| Compound | Space group | System | Method | Remark | Result |
|---|---|---|---|---|---|
| Sc$_2$Ru$_5$GeB$_2$ | #15 | - | ML-r2SCAN | - | predicted band-gap energy 0.00 eV |
| Y$_2$Pd$_3$Ga$_5$ | #72 | pair of Pd_Y and Y_Pd antisite defects, charge: 0 | ML-r2SCAN | - | defect formation energy E$_{form}$ of a closely spaced antisite pair 2.28 eV |
| CaSnO$_3$/LaScO$_3$ heterojunction, coherently strained to (001)-oriented NdGaO$_3$ | - | - | an ML model of a dielectric-dependent hybrid with spin–orbit coupling | this method failed a lab check | VBO (CaSnO$_3$ − LaScO$_3$) -0.96 eV |
| CeSbSe | #62 | - | ML-HSE06 | - | predicted band-gap energy 0.18 eV |